Estimates, from a fitted model

# ML-estimated band gap [eV]; ML-estimated incompressibility [GPa]; ML-estimated modulus of rigidity [GPa]; ML-estimated total thermal conductivity [W/(m K)]; ML-estimated volume per atom [Å^3]
Zn₀.₄Mg₀.₆O = 5.32 160 100 6.8 9.6
Rb₀.₉₉Cs₀.₀₁GeAgTe₃ = 0.79 18.6 9 0.374 34
BaLi₂MnS₄ = 1.66 42.2 21 1.66 21
Cu₂ZnSn₀.₅₃Si₀.₄₇S₄ = 1.98 81 32 2.10 19.1
EuAl₂Se₄ = 2.78 36.8 21 1.47 26
Cs₄PbBr₀.₉I₅.₁ = 3.36 9.7 5.3 0.281 49
CeTeF = 1.66 69 34 2.12 23
LiMnCl₃ (P6₃/mmc, #194) = 5.09 24.0 11 1.33 21
Rb6Y6Sc2P3Cl21 = 2.65 24.3 13 0.83 29
Ag₄TiSe₄ = 1.28 40.4 13 0.361 24
Ca2.5Mg0.5N2 = 2.13 82 42 3.67 17.1
Mg₃Sb₂O₆ = 3.74 69 36 3.59 13.8
SrGa2GeS6 = 3.24 43.6 23 1.01 22
Cu2ZnSn0.28Si0.72S4 = 2.38 86 33 1.97 18.7
Bi2Se2.8S0.2 = 0.51 40.1 19 0.76 28
K₂Al₂SeTe₃ = 2.55 21.2 12 0.91 31